Output of a DFT surrogate for possibly hypothetical materials:

At the ML-r²SCAN level, tetragonal Ba1 Ir4 Ni1 Rh1 Sn1 (P4_2/nnm) shows a shear-wave speed c_s of 2.09 km s⁻¹. According to ML-r²SCAN, tetragonal Ba6 Cr40 La9 Mg5 (P-42m) has a shear-wave speed c_s of 2.03 km s⁻¹. According to ML-r²SCAN, Zn2Rh4GaGe3 (P-4m2) has a shear-wave speed c_s of 2.03 km s⁻¹. According to ML-r²SCAN, HfZnGa (C2/m) has a shear-wave speed c_s of 2.77 km s⁻¹.